These notes report only estimates from a machine-learned model of what the named methods would give, not calculations or measurements. Some random noise has been added.

For a system consisting of a single Se atom replacing Si at the boundary between Si(001) and a film of VH2 (remark: an idealized interface), the ML-predicted r2SCAN segregation energy (minimum dopant energy over interface sites minus its energy within the semiconductor) is about -2.27 eV.
Question: For substitutional In at an interface site in the Zr3Au/Si(110) stack (remark: an idealized interface), what is the energy of segregation (dopant at the optimal interface site minus dopant in the semiconductor) in ML-predicted r2SCAN? Answer: -1.6 eV.
The value we adopt for the ML-predicted r2SCAN interfacial segregation energy of P on a host lattice site at the Ru/Si(111) interface (remark: an idealized interface) is -0.8 eV.
The ML-predicted r2SCAN result for the segregation energy (negative when the best interface site is more stable than a site inside the semiconductor) of substitutional Se on the Si site in the interfacial region of Hf5Ge3/Si(111) (remark: an idealized interface) is -2.1 eV.
